Machine-learning estimates, not calculations

## 4H-SiC, B_Si substitution paired with F substituting for C
ML-estimated HSE06 results
remark: shallow levels aren't counted
transition level above valence band (+1/0): 1.9 eV

## m-HfO2, B atom occupying a Hf site paired with Ti on the Hf site
ML-estimated HSE06 results
binding energy in the neutral charge state: 0.32 eV